Estimated by a model fitted to DFT

When interstitial Li next to interstitial vanadium (V, which isn't a vacancy) in zinc-blende GaAs [F-43m] is calculated with ML-estimated HSE, the pair binding energy (positive if bound) for Li<sub>i</sub><sup>•</sup> + vanadium<sub>i</sub><sup>•</sup> ⇌ (Li<sub>i</sub>–vanadium<sub>i</sub>)<sup>••</sup> is -0.07 eV. When a N interstitial beside a Ga atom occupying a Si site in α-quartz SiO2 is calculated with estimated HSE06, the binding energy of the complex formed via Ga_Si(-1) + N_i(0) → Ga_Si–N_i(-1) is 0.18 eV. When W at an Al site beside Fe in place of one Al atom in wurtzite AlN [P63mc] is calculated with estimated HSE06, the binding energy (positive if they attract) (Fe_Al(0) + W_Al(+2) → Fe_Al–W_Al(+2)) is 0.26 eV. We ran surrogate HSE06 on the Cu_Hf-La_Hf pair in baddeleyite-type HfO2 (remark: shallow levels aren't counted) and found that its -3/-4 transition level relative to the CBM (downward) is 2.17 eV. When Hf on Zr moving with a neighbouring V_Zr in charge state -4 in ZrO2 [P42/nmc] (tetragonal) is calculated with ML-estimated r2SCAN, the migration barrier is 3.26 eV. We ran ML-predicted HSE06 on Ga replacing an In atom next to Re substituting for In in bixbyite In2O3 (remark: shallow levels aren't counted) and found that its thermodynamic +2/+1 level above the valence band is 2.32 eV. When the Cr_i defect directly beside Si occupying one Ge site in diamond-cubic Ge [Fd-3m] is calculated with ML-predicted HSE06, the complex binding energy for total charge 0 is 0.11 eV. When Be occupying one Si site in the first coordination shell of a single P atom replacing O in HfSiO4 [I41/amd] is calculated with estimated HSE06, the binding energy in the neutral charge state is 4.8 eV. We ran ML-predicted HSE06 on phosphorus replacing a gallium atom paired with selenium substituting for oxygen in β-Ga2O3 and found that its binding energy (positive if they attract) (P_Ga(+2) + Se_O(+4) → P_Ga–Se_O(+6)) is -1.83 eV. When substitutional In on the Si site directly beside one H atom in an interstitial position in β-Si3N4 is calculated with surrogate HSE06, the binding energy (positive if they attract) (between neutral defects) is 4.52 eV. We ran surrogate HSE06 on C occupying one Al site as a nearest neighbour of a single Fe atom replacing Al in α-Al2O3 (remark: shallow levels aren't counted) and found that its thermodynamic -1/-2 level above the valence band is 5.14 eV. When the first-neighbour pair formed by a single P atom replacing N and one W atom in place of a host Ga atom in wurtzite GaN is calculated with ML-estimated HSE06 (remark: shallow levels aren't counted), the position of the +2/+1 level above the VBM is 1.8 eV. We ran surrogate HSE06 on Se at a site normally held by Si as a nearest neighbour of P occupying one Si site in 4H-SiC and found that its binding energy (positive if they attract) (P_Si(+1) + Se_Si(+2) → P_Si–Se_Si(+3)) is -0.97 eV. When the Y-on-B substitution as a nearest neighbour of Sb on the B sublattice in c-BN is calculated with ML-predicted HSE06, the energy gain upon Sb_B(-2) + Y_B(0) → Sb_B–Y_B(-2) is 0.87 eV. We ran estimated HSE06 on I on O's site next to interstitial H in rutile GeO2 and found that its binding energy at E_F = the conduction band's bottom is -0.12 eV. When vacancy-mediated H_Si (V_Si partner) with charge -1 in Si [Fd-3m] (diamond-cubic) is calculated with ML-predicted r2SCAN, the activation energy for migration is 1.54 eV.